Estimated by a model fitted to DFT

Formula & Symmetry & System & Theory & Remark & Result \\
\hline
Hf0.5Zr0.5O2 in hafnia's polar orthorhombic form, with Hf and Zr in alternate (001) planes & - & K interstitial beside a Be atom at an interstitial site & ML-HSE06 & shallow levels aren't counted & +1/-1 charge-state transition energy above the VBM 5.04 eV \\
rock-salt MgO & - & Cu_i interstitial beside Li in place of one Mg atom & ML-estimated HSE06 & - & binding energy (positive if they attract) (between neutral defects) 6.57 eV \\
tetragonal GeO2 & - & complex of a C_O substitution and a vacancy on the germanium site & estimated HSE06 & - & energy released by the reaction C_O(+2) + v_Ge(0) → C_O–v_Ge(+2) 7.7 eV \\
wurtzite AlN & P63mc & Mo on Al's site next to a vacancy of N & estimated HSE06 & - & binding energy (positive if they attract) (between neutral defects) 2.58 eV \\